Predictions of a model fitted to DFT

[ML-r2SCAN+rVV10, averaged at 300 K] ordered LiTa0.6Nb0.4O3 [P4mm]: direction-averaged hole mass = 2.5 m_e
[ML-HSE06 with spin–orbit coupling] Ga0.6875Al0.3125As/In0.6875Al0.3125As0.6875P0.3125 heterostructure, pseudomorphic on GaAs0.5625Sb0.4375(001) (remark: this method failed a lab check): valence-band offset (Al0.3125Ga0.6875As minus In0.6875Al0.3125As0.6875P0.3125) = 0.2 eV
[ML-r2SCAN+rVV10 with HSE06 band edges] Pd(001)–NaF(001) interface: ΦBn = 4.5 eV
[ML-HSEsol] Y2CuTe4Au [R-3m]: predicted VBM–CBM gap = 1.1 eV
[ML-r2SCAN+rVV10] La4ScTe7 [Cm]: predicted VBM–CBM gap = 0.0 eV
[ML-r²SCAN] aluminium titanate(100) slab [Pnma]: ionisation energy = 7.8 eV
[ML-r2SCAN+rVV10] C20H16N2O2(01-1) slab [P-1]: γ_surf = 0.1 J/m^2
[ML-r²SCAN] Ta0.42Al0.22Y0.2Zr0.16 glass (remark: a learned potential made the glass; the modulus is about 15% above a fully relaxed glass's): E = 90 GPa
[ML-r²SCAN] Al2O3 with a crystalline MgMo overlayer, with 7 interfacial O atoms per nm² (remark: a learned potential made the glass): work of separation with slabs frozen at the interface geometry = 2.5 J/m^2
[an ML model of a dielectric-dependent hybrid with spin–orbit coupling] AgNbO3/KNbO3 heterostructure, pseudomorphic on SrZr0.5Hf0.5O3(001) (remark: this method failed a lab check): valence-band offset (AgNbO3 minus KNbO3) = 0.4 eV
[ML-r²SCAN] Ba2Pd2Au [Immm]: incompressibility = 53 GPa
[ML-r²SCAN] MgTiN2 [I4_1/amd]: directionally averaged lattice thermal conductivity κl at 300 K for a monoisotopic composition (Peierls–Boltzmann equation, r2SCAN) = 10 W/(m·K)
[ML-r2SCAN with HSE06 band edges] K2Cd6Si4O15 [P2/c], Si vacancy defect (remark: further charges may be stable): trap level Et − Ev (0/-1) = 2.2 eV
[ML-r²SCAN] (Ge,Nd)Ox-inserted amorphous SiO2/HfO2 (inserted cations: 75% Ge, 25% Nd) (remark: a learned potential made the glass; this method failed a lab check; the HfO2 is largely crystalline): threshold-voltage change (ΔVTH) = -0.20 V
[ML-r²SCAN] In5SbSe4(101) slab [I-4]: work function Φ = 4.4 eV
[ML-r2SCAN+rVV10 with HSE06 band edges] trigonal Ni2In3(0001)/cubic AlP(110) contact (remark: this method failed a lab check): ΦBn = 0.8 eV
[ML-r²SCAN] Fe2Co3Ga [P-62m], pair of Ga_Fe and Fe_Ga antisite defects, charge: 0: swap energy ΔE_swap for two nearby atoms = 0.1 eV
[ML-r²SCAN] amorphous titanium silicon oxynitride (Ti0.62Si0.38O0.938N0.708) (remark: a learned potential made the glass): static relative permittivity = 19
[ML-r2SCAN+rVV10] amorphous titanium zirconium lanthanum oxynitride (Ti0.48Zr0.28La0.24O1.487N0.262) (remark: a learned potential made the glass): E = 118 GPa
[ML-r²SCAN] Pt3SiB4 [Pmmm]: bare plasma frequency ωpl = 4.9 eV
[ML-r2SCAN+rVV10] amorphous Al0.65Ti0.27Zn0.08O1.59 (remark: a learned potential made the glass): formation energy = -3.1 eV per atom
[ML-r2SCAN+rVV10] Rb2Ag2ThS4 [C2/m] (remark: without LO-TO splitting): ω_max(Γ) = 301 1/cm
[ML-r2SCAN+rVV10] Cs2Zn2PPbAuSe5 [Cm]: incompressibility = 29 GPa
[ML-r2SCAN+rVV10] cubic Au(110)/hexagonal WSe2(0001) (remark: this method failed a lab check): ideal work of separation (W_sep) = 0.7 J/m^2
[ML-r2SCAN+rVV10] HfCdGeS4(1-20) slab [P-3]: γ_surf = 0.4 J/m^2
[ML-r2SCAN+rVV10] C23H14O3 [P-1]: predicted VBM–CBM gap = 2.1 eV
[ML-HSE06] NaAu(IO3)4 [P1], interstitial H atom (remark: further charges may be stable): trap level Et − Ev (+1/0) = 2.6 eV
[ML-r2SCAN+rVV10] amorphous Se0.44Te0.43As0.13 (remark: a learned potential made the glass): formation energy = 0.1 eV per atom
[ML-r2SCAN+rVV10 with HSE06 band edges] Fm-3m Au(111) on Pnma NaMgF3(101) (remark: this method failed a lab check): ΦBn = 4.5 eV
[ML-r²SCAN] tricopper silicide [Pmmn], neutral Si vacancy defect, Si-rich: formation energy E_f = 1.1 eV
[ML-r²SCAN] sodium metaaluminate [Cm]: static dielectric constant = 5.9
[ML-r2SCAN with HSE06 band edges] ZnAlPS [Pna21], interstitial H (remark: further charges may be stable): trap level Et − Ev (+1/0) = 1.8 eV